HgS (mercuric sulfide) (P3_221), erbium at the mercury position (Er_Hg) by ML-r2SCAN+rVV10 with HSE06 band edges (remark: further charges may be stable; 4f levels left out) -> transition level above valence band (+1/0) 2.0 eV
Os3Ge7 (Im-3m) by ML-r2SCAN -> plasma frequency 2.8 eV
Li2PbUO6 (Fm-3m), temperature: 300 by ML-r2SCAN -> mean lattice thermal conductivity with one isotope of each element at 300 K by the Boltzmann equation in r2SCAN 4 W/(m K)
Zr (Fm-3m), (331) surface by ML-BEEF-vdW, on RPBE's structures -> adsorption energy of O by BEEF-vdW -3.3 eV
amorphous MgSiON (31.5 at.% Mg, 14.1 at.% Si, 43.5 at.% O and 10.9 at.% N) by ML-r2SCAN (remark: a learned potential made the glass) -> formation energy -2.5 eV/atom
Rb2PdI2Br4 (I4/mmm), at 300 K by ML-r2SCAN+rVV10 -> isotopically pure lattice thermal conductivity 0.4 W/(m K)
TaN(110)/single-layer GaTe by ML-r2SCAN+rVV10 -> unrelaxed work of separation 1.6 J/m²
LaFe2RhO6 (R3), (11-20) surface by ML-r2SCAN+U -> surface energy 1.4 J/m²
AuSe (2L) by ML-r2SCAN+rVV10 (remark: this method failed a lab check) -> work of separation 0.40 J/m²
MoSi2(110)/single-layer Bi2Te3 by ML-r2SCAN+rVV10 with HSE06 band edges (remark: this method failed a lab check) -> electron barrier -0.7 eV
amorphous Ge-Ga-Si (15 at.% Ga and 14 at.% Si, balance Ge) by ML-r2SCAN+D3 (remark: a learned potential made the glass) -> formation energy -0.3 eV/atom
Sr3Bi2O6 (I4/mmm) by ML-r2SCAN+rVV10 -> mean lattice thermal conductivity with one isotope of each element at 300 K by the Boltzmann equation in r2SCAN 2.1 W/(m K)
K2SeO4 (Fddd) by ML-r2SCAN -> mean electron mass 0.6 electron masses
PbTiO3–LaGa0.75Al0.25O3 heterointerface (substrate: PbSnO3(001)) by an ML model of a dielectric-dependent hybrid with spin–orbit coupling (remark: this method failed a lab check) -> electron barrier from the first layer into the second 2.0 eV
amorphous Zn68Si18Sn14 oxide by ML-r2SCAN+rVV10 (remark: a learned potential made the glass) -> formation energy -1.9 eV/atom
BeAl2O4(101) covered by Cd(0001) by ML-r2SCAN+rVV10 with HSE06 band edges -> electron barrier 4.3 eV
Nb2MoO6 (P-31m), (0001) facet by ML-RPBE -> adsorption energy of OH by RPBE -1.2 eV
CaBi2TiO6 (R3), calcium monovacancy (V_Ca) by ML-DD-RSH-CAM (remark: further charges may be stable) -> transition level above valence band (0/-1) 1.4 eV
bilayer Ta2S by ML-r2SCAN+rVV10 (remark: this method failed a lab check) -> work of separation 0.62 J/m²
GeSe2 (germanium(IV) selenide) (Fdd2), vanadium at the germanium position by ML-HSE06 (remark: further charges may be stable) -> transition level above valence band (+1/0) 0.2 eV
Ag6AuBi (P-6m2), V_Au migration, path: the easiest by ML-r2SCAN on a learned potential's paths -> migration barrier 1.0 eV
amorphous As-S-Se-Si (35 at.% S, 19 at.% Se and 9 at.% Si, balance As) by ML-r2SCAN+D3 (remark: a learned potential made the glass) -> predicted gap without tail states 2.0 eV
Ba0.5Pb0.5ZrO3/BaZrO3 on Ba0.5Ca0.5ZrO3(001) by an ML model of a dielectric-dependent hybrid with spin–orbit coupling (remark: this method failed a lab check) -> electron barrier from the first layer into the second 0.2 eV
A15 tantalum metal, La as a dilute alloying solute by ML-r2SCAN -> heat of solution from its element 2.8 eV
CaNi2(As2O7)2 (P-1) by ML-r2SCAN+U -> hole mass 8 m_e
Th4Ge4Te3S9 (Amm2), O on Te's site by ML-HSE06 (remark: further charges may be stable) -> transition level above valence band (0/-1) 1.1 eV
two-layer 1T′-NbTe2 by ML-r2SCAN+rVV10 (remark: this method failed a lab check) -> work of separation 0.45 J/m²
In3ScO6 (Ia-3) by ML-DD-r2SCANH with spin-orbit coupling -> predicted band gap 4.2 eV
YMnGa2Sn (P4mm) by ML-r2SCAN -> plasma frequency 3.1 eV
CaAg2Ir2Ru6 (P-4) by ML-r2SCAN -> bulk modulus 177 GPa
BaTiO3–NaSbO3 heterointerface (substrate: SrTiO3(001)) by an ML model of a dielectric-dependent hybrid with spin–orbit coupling (remark: this method failed a lab check) -> electron barrier from the first layer into the second -1.0 eV
Si33C31 (Pm), C and Si on each other's sites, charge: 0 by ML-r2SCAN -> energy to exchange two nearby atoms 2.8 eV